Crystal	Symmetry	System	Theory	Remark	Result
NaSrCaSiO4F	Fmmm	(110)-oriented surface, from the bulk band edges	ML-DFT-r2SCAN	-	E_vac − E_VBM 5.4 eV
CaMg2Sc(PO4)3	Imma	Ca migration by the interstitial mechanism, charge: 2, path: the easiest	ML-r²SCAN+U on a learned potential's paths	-	migration barrier E_m 0.7 eV
PdCoSe4	P21/c	-	ML-DFT-r2SCAN	-	shear modulus of elasticity 43 GPa
Si0.34375Ge0.65625/Si0.9375Sn0.0625 heterojunction, (110) orientation, at the in-plane lattice constant of Ge	-	-	ML-HSE06 with spin–orbit coupling	this method failed a lab check	hole barrier from Si0.34375Ge0.65625 into Si0.9375Sn0.0625 0.3 eV
Ba2Ti2Si2O	I4/mmm	neutral vacant O site, at the O-rich extreme	ML-DFT-r2SCAN	-	defect formation enthalpy ΔH_f 6.3 eV
LiHoCdP2	P2/m	-	ML-r²SCANh	without LO-TO splitting	ω_max(Γ) 390 cm^-1
MgCd2S3	Imm2	-	ML-DFT-r2SCAN	without LO-TO splitting	ω_max(Γ) 337 cm^-1
YMgPd8Pt8	P-62m	-	ML-DFT-r2SCAN	-	mean linear CTE at 300 K 11 10⁻⁶/K
Sc4ZrO	C2/c	-	ML-DFT-r2SCAN	-	heat of formation -1.0 eV/atom
HfSi2/InAlP2(110) contact	-	-	ML-DFT-r2SCAN	-	interface energy 0.5 J m-2
amorphous Se74Ta21Al5 oxide	-	-	ML-DFT-r2SCAN	a learned potential made the glass	energy of formation per atom -1.9 eV/atom
C14H15ClN4O	P-1	(01-1)-oriented surface, from the bulk band edges	ML-DFT-r2SCAN	-	E_vac − E_VBM 5.5 eV